Surrogate-model predictions for known or invented materials (not calculations)

We ran ML-r2SCAN + SOC on AgSbOSe (Pbcm) and found that its valence-band spin splitting is 0.00 meV.
When Rb2NaLuF6 (Fm-3m) is calculated with ML-r2SCAN + SOC, the valence-band spin splitting is 0.00 meV.
We ran ML-r2SCAN + SOC on RbNa₄NbO₅ (P1̄) and found that its valence-band spin splitting is 0.00 meV.
We ran ML-r2SCAN + SOC on Ba₁₀Ca₄P₈Br₂O₃₃ (P1) and found that its valence-band spin splitting is 0.01 meV.
When PaHBr6 (Amm2) is calculated with ML-r2SCAN + SOC, the valence-band spin splitting is 9.41 meV.
We ran ML-r2SCAN + SOC on C₂₆H₂₄P₆O₈ (P1̄) and found that its valence-band spin splitting is 0.00 meV.
We ran ML-r2SCAN + SOC on Na₆Zr₂O₇ (P2₁/c) and found that its valence-band spin splitting is 0.00 meV.
When K2Na2GeO4 (P-1) is calculated with ML-r2SCAN + SOC, the valence-band spin splitting is 0.00 meV.
We ran ML-r2SCAN + SOC on Y₄Zr₂Se₅S₅ (P1̄) and found that its valence-band spin splitting is 0.00 meV.
When CdAlSiO₄F (C2/c) is calculated with ML-r2SCAN + SOC, the valence-band spin splitting is 0.00 meV.
When La₃Mg₆Ga₄AsO₁₈ (P2₁) is calculated with ML-r2SCAN + SOC, the valence-band spin splitting is 1.50 meV.
When SnHgSe2 (Pmn21) is calculated with ML-r2SCAN + SOC, the valence-band spin splitting is 29.48 meV.
We ran ML-r2SCAN + SOC on CaSnO₂ (R3̄) and found that its valence-band spin splitting is 0.00 meV.
We ran ML-r2SCAN + SOC on C2H5N3OS (P-1) and found that its valence-band spin splitting is 0.00 meV.
We ran ML-r2SCAN + SOC on RbKThCl₆ (P3̄1c) and found that its valence-band spin splitting is 0.00 meV.
We ran ML-r2SCAN + SOC on Na₂MgSbH (P4/mmm) and found that its valence-band spin splitting is 0.00 meV.
When P₁₀H₁₃NO₃ (Cmc2₁) is calculated with ML-r2SCAN + SOC, the valence-band spin splitting is 0.02 meV.
We ran ML-r2SCAN + SOC on SrSi(BO₃)₂ (P4₁22) and found that its valence-band spin splitting is 0.06 meV.
When C₅H₇BrO₂Ti (P1̄) is calculated with ML-r2SCAN + SOC, the valence-band spin splitting is 0.00 meV.
We ran ML-r2SCAN + SOC on Mg2NaInSe4 (I-4) and found that its valence-band spin splitting is 0.25 meV.
When BaZnOSe (Cmcm) is calculated with ML-r2SCAN + SOC, the valence-band spin splitting is 0.00 meV.
When Li₂UO₄ (Pnma) is calculated with ML-r2SCAN + SOC, the valence-band spin splitting is 0.00 meV.
We ran ML-r2SCAN + SOC on AlInTe (P2₁3) and found that its valence-band spin splitting is 32.55 meV.
When KAgH2 (Cmcm) is calculated with ML-r2SCAN + SOC, the valence-band spin splitting is 0.00 meV.